Machine-learning estimates, not calculations

{"formula": "Cmce Ga(100) on Pnma TiB(101)", "xc": "ML-r²SCAN+rVV10", "work per unit area to separate the interface into two free surfaces [J m-2]": 3.6}
{"formula": "film of orthorhombic chromium tetraboride (001) on tetragonal V₃S(101)", "xc": "ML-r²SCAN+rVV10", "work per unit area to separate the interface into two free surfaces [J m-2]": 4.5}
{"formula": "film of tetragonal V₈N(100) on cubic holmium monotelluride (100)", "xc": "ML-r²SCAN+rVV10", "work per unit area to separate the interface into two free surfaces [J m-2]": 2.5}
{"formula": "film of monoclinic tantalum trisulfide (10-1) on trigonal titanium ditelluride (0001)", "xc": "ML-r²SCAN+rVV10", "work per unit area to separate the interface into two free surfaces [J m-2]": 0.2}
{"formula": "film of trigonal Sb₂Te(0001) on tetragonal gadolinium vanadate (100)", "xc": "ML-r²SCAN+rVV10", "remark": "this method failed a lab check: work of separation", "work per unit area to separate the interface into two free surfaces [J m-2]": 0.3}
{"formula": "film of tetragonal CoPt(101) on rhombohedral gallium fluoride (01-12)", "xc": "ML-r²SCAN+rVV10", "remark": "this method failed a lab check: work of separation", "work per unit area to separate the interface into two free surfaces [J m-2]": 0.5}
{"formula": "film of hexagonal Zr₅Al₃C(10-11) on orthorhombic ruthenium diboride (100)", "xc": "ML-r²SCAN+rVV10", "work per unit area to separate the interface into two free surfaces [J m-2]": 4.4}
{"formula": "film of orthorhombic platinum monogermanide (001) on cubic scandium trialuminide (100)", "xc": "ML-r²SCAN+rVV10", "work per unit area to separate the interface into two free surfaces [J m-2]": 2.4}
{"formula": "film of hexagonal titanium(0001) on cubic MgCu₂(100)", "xc": "ML-r²SCAN+rVV10", "work per unit area to separate the interface into two free surfaces [J m-2]": 3.4}
{"formula": "film of monoclinic Cu₂SiSe₃(010) on orthorhombic calcium bromide (010)", "xc": "ML-r²SCAN+rVV10", "work per unit area to separate the interface into two free surfaces [J m-2]": 0.3}
{"formula": "film of cubic hafnium carbide (100) on cubic Ta₃Al₂C(100)", "xc": "ML-r²SCAN+rVV10", "work per unit area to separate the interface into two free surfaces [J m-2]": 3.4}
{"formula": "film of tetragonal barium orthoplumbate (110) on rhombohedral zinc hexafluorostannate (01-12)", "xc": "ML-r²SCAN+rVV10", "work per unit area to separate the interface into two free surfaces [J m-2]": 1}
{"formula": "film of rhombohedral PtCoO₂(0001) on cubic nickel monoaluminide (111)", "xc": "ML-r²SCAN+rVV10", "work per unit area to separate the interface into two free surfaces [J m-2]": 5.4}
{"formula": "Fm-3m HoTe(100) on F-43m TiPtGe(100)", "xc": "ML-r²SCAN+rVV10", "remark": "this method failed a lab check: work of separation", "work per unit area to separate the interface into two free surfaces [J m-2]": 2}
{"formula": "film of hexagonal Ru₇B₃(10-10) on hexagonal copper(I) iodide (11-20)", "xc": "ML-r²SCAN+rVV10", "remark": "this method failed a lab check: work of separation", "work per unit area to separate the interface into two free surfaces [J m-2]": 1.6}
{"formula": "Os(0001) on Ta2Si(101) (CuAl2 structure)", "xc": "ML-r²SCAN+rVV10", "remark": "this method has passed no lab check, and failed one on pairs that react", "reversible work per unit area to separate the interface into two free surfaces [J m-2]": 5.4}
{"formula": "film of tungsten(110) (Im-3m) on cubic lithium(111)", "xc": "ML-r²SCAN+rVV10", "work per unit area to separate the interface into two free surfaces [J m-2]": 2.5}
{"formula": "Fm-3m KF(100) on C2221 Y3TaO7(010)", "xc": "ML-r²SCAN+rVV10", "work per unit area to separate the interface into two free surfaces [J m-2]": 0.6}
{"formula": "film of hexagonal yttrium diboride (11-20) on tetragonal Zr₃GeO₈(101)", "xc": "ML-r²SCAN+rVV10", "remark": "this method failed a lab check: work of separation", "work per unit area to separate the interface into two free surfaces [J m-2]": 2.8}
{"formula": "Co(0001) on Ti-ended Ti5Si3(10−11) (Mn5Si3 structure)", "xc": "ML-r²SCAN+rVV10", "remark": "this method has passed no lab check, and failed one on pairs that react", "reversible work per unit area to separate the interface into two free surfaces [J m-2]": 4.1}
{"formula": "film of tetragonal tungsten disilicide (101) on hexagonal niobium gallium carbide (0001)", "xc": "ML-r²SCAN+rVV10", "work per unit area to separate the interface into two free surfaces [J m-2]": 4.7}
{"formula": "Pm-3m ZrIr3(100) on Im-3 IrAs3(100)", "xc": "ML-r²SCAN+rVV10", "remark": "this method failed a lab check: work of separation", "work per unit area to separate the interface into two free surfaces [J m-2]": 3.4}
{"formula": "film of tetragonal iron platinum (100) on cubic bismuth germanate (110)", "xc": "ML-r²SCAN+rVV10", "remark": "this method failed a lab check: work of separation", "work per unit area to separate the interface into two free surfaces [J m-2]": 1.6}
{"formula": "film of tetragonal yttrium tetraboride (100) on hexagonal Nb₂AlC(0001)", "xc": "ML-r²SCAN+rVV10", "work per unit area to separate the interface into two free surfaces [J m-2]": 3.2}
{"formula": "lead(111)–sodium tantalate (010) (orthorhombic perovskite structure) interface", "xc": "ML-r²SCAN+rVV10", "remark": "this method failed a lab check: a work of adhesion's change between two substrates", "reversible work per unit area to separate the interface into two free surfaces [J m-2]": 0.5}
{"formula": "film of rhombohedral PdCoO₂(0001) on rhombohedral B₁₃C₂(01-12)", "xc": "ML-r²SCAN+rVV10", "work per unit area to separate the interface into two free surfaces [J m-2]": 4.8}
{"formula": "film of hexagonal niobium disilicide (10-10) on cubic HoMg(100)", "xc": "ML-r²SCAN+rVV10", "work per unit area to separate the interface into two free surfaces [J m-2]": 3.2}
{"formula": "film of hexagonal NbAu₂(10-10) on titanium dioxide (101) (I4₁/amd)", "xc": "ML-r²SCAN+rVV10", "remark": "this method failed a lab check: work of separation", "work per unit area to separate the interface into two free surfaces [J m-2]": 2.3}
{"formula": "Pm-3m TbZn(110) on Fm-3m Pt(111)", "xc": "ML-r²SCAN+rVV10", "work per unit area to separate the interface into two free surfaces [J m-2]": 4.5}
{"formula": "film of orthorhombic Sr₂SnS₄(010) on orthorhombic Sr₃SiO(001)", "xc": "ML-r²SCAN+rVV10", "work per unit area to separate the interface into two free surfaces [J m-2]": 1.6}
{"formula": "film of titanium disilicide (001) (Cmcm) on tetragonal titanium aluminide (001)", "xc": "ML-r²SCAN+rVV10", "work per unit area to separate the interface into two free surfaces [J m-2]": 4.6}
{"formula": "film of cubic holmium monosulfide (100) on cubic ytterbium(111)", "xc": "ML-r²SCAN+rVV10", "work per unit area to separate the interface into two free surfaces [J m-2]": 1.3}